Cu₂GeS₃ [Cmc2₁], single Cu ↔ Ge site swap, charge: 0
functional: ML-r2SCAN meta-GGA
site-exchange energy for two neighboring atoms: 1.89 eV

OS₂ [P2₁], single O ↔ S site swap, charge: 0
functional: ML-r2SCAN+rVV10
site-exchange energy for two neighboring atoms: 1.09 eV

Fe₂MoP₁₂ [Pbcn], single P ↔ Fe site swap, charge: 0
functional: ML-r2SCAN meta-GGA
site-exchange energy for two neighboring atoms: 3.68 eV

CuNb₅B₃ [I4/mcm], single Nb ↔ B site swap, charge: 0
functional: ML-r2SCAN meta-GGA
site-exchange energy for two neighboring atoms: 4.75 eV

Nb₃NiS₆ [P6₃22], single Nb ↔ Ni site swap, charge: 0
functional: ML-r2SCAN meta-GGA
site-exchange energy for two neighboring atoms: 2.25 eV

GaAu₅Ag₆ [Immm], single Ag ↔ Ga site swap, charge: 0
functional: ML-r2SCAN meta-GGA
site-exchange energy for two neighboring atoms: -0.09 eV

CrNi₂Te₂ [P6₃/mmc], single Cr ↔ Te site swap, charge: 0
functional: ML-r2SCAN+rVV10
site-exchange energy for two neighboring atoms: 3.48 eV

LaAuO3 [C2/m], Au and La on each other's sites, charge: 0
functional: ML-r2SCAN meta-GGA
site-exchange energy for two neighboring atoms: 3.67 eV

AlHg₂AgTe₄ [I4̄2m], single Ag ↔ Hg site swap, charge: 0
functional: ML-r2SCAN+rVV10
site-exchange energy for two neighboring atoms: 0.17 eV

Ga₃MoCo₂ [P4/mmm], single Co ↔ Mo site swap, charge: 0
functional: ML-r2SCAN meta-GGA
site-exchange energy for two neighboring atoms: 0.68 eV

ordered Hf₀.₇₅Ti₀.₂₅O₂ [P1̄], single Hf ↔ Ti site swap, charge: 0
functional: ML-r2SCAN meta-GGA
site-exchange energy for two neighboring atoms: -0.07 eV

Sr8Cu4AgBi3NO3 [I-4m2], Sr and Ag on each other's sites, charge: 0
functional: ML-r2SCAN meta-GGA
site-exchange energy for two neighboring atoms: 2.74 eV

MgSr2N2 [P-3m1], Mg and Sr on each other's sites, charge: 0
functional: ML-r2SCAN meta-GGA
site-exchange energy for two neighboring atoms: 1.64 eV

K2CdO2 [Pbcn], Cd and K on each other's sites, charge: 0
functional: ML-r2SCAN meta-GGA
site-exchange energy for two neighboring atoms: 1.17 eV

Al₂PdNi [P4/mmm], single Al ↔ Pd site swap, charge: 0
functional: ML-r2SCAN meta-GGA
site-exchange energy for two neighboring atoms: 1.38 eV

Ti6ZnC4 [Cmcm], C and Zn on each other's sites, charge: 0
functional: ML-r2SCAN meta-GGA
site-exchange energy for two neighboring atoms: 3.12 eV

ZnCaF₄ [Amm2], single Ca ↔ Zn site swap, charge: 0
functional: ML-r2SCAN meta-GGA
site-exchange energy for two neighboring atoms: 0.64 eV

LaCaC₂S₂N₃ [P1], single N ↔ S site swap, charge: 0
functional: ML-r2SCAN meta-GGA
site-exchange energy for two neighboring atoms: 1.71 eV

SSi2O6 [C2/c], Si and S on each other's sites, charge: 0
functional: ML-r2SCAN+U
site-exchange energy for two neighboring atoms: 2.62 eV

LiGeSe₂ [P1̄], single Ge ↔ Li site swap, charge: 0
functional: ML-r2SCAN+rVV10
site-exchange energy for two neighboring atoms: 1.56 eV

Y₂CaO₄ [Pnma], single Y ↔ O site swap, charge: 0
functional: ML-r2SCAN meta-GGA
site-exchange energy for two neighboring atoms: 9.90 eV

Ir₂Ti [I4/mmm], single Ir ↔ Ti site swap, charge: 0
functional: ML-r2SCAN meta-GGA
site-exchange energy for two neighboring atoms: 2.20 eV

La₂Pd₂Ba [I4/mmm], single Pd ↔ La site swap, charge: 0
functional: ML-r2SCAN meta-GGA
site-exchange energy for two neighboring atoms: 2.59 eV

RuCaSiSe₅ [P2₁], single Si ↔ Ru site swap, charge: 0
functional: ML-r2SCAN+rVV10
site-exchange energy for two neighboring atoms: 1.97 eV

ZrGeTe [P4/nmm], Ge and Te on each other's sites, charge: 0
functional: ML-r2SCAN meta-GGA
site-exchange energy for two neighboring atoms: 2.61 eV

V3Si [Pm-3n], Si and V on each other's sites, charge: 0
functional: ML-r2SCAN meta-GGA
site-exchange energy for two neighboring atoms: 1.30 eV

Al₂Sr₃O₆ [I4/mmm], single Al ↔ Sr site swap, charge: 0
functional: ML-r2SCAN meta-GGA
site-exchange energy for two neighboring atoms: 4.51 eV

GaMoC [Pnma], single Ga ↔ Mo site swap, charge: 0
functional: ML-r2SCAN meta-GGA
site-exchange energy for two neighboring atoms: 3.18 eV

Pd₂CoMn [P4/mmm], single Co ↔ Mn site swap, charge: 0
functional: ML-r2SCAN meta-GGA
site-exchange energy for two neighboring atoms: 0.24 eV

AgPdLaGe₂ [I4̄m2], single La ↔ Pd site swap, charge: 0
functional: ML-r2SCAN meta-GGA
site-exchange energy for two neighboring atoms: 3.42 eV

Hf2S3 [R-3], Hf and S on each other's sites, charge: 0
functional: ML-r2SCAN meta-GGA
site-exchange energy for two neighboring atoms: 8.34 eV

C₂H₆FCuN₇ [P2₁/c], single F ↔ N site swap, charge: 0
functional: ML-r2SCAN+rVV10
site-exchange energy for two neighboring atoms: 0.67 eV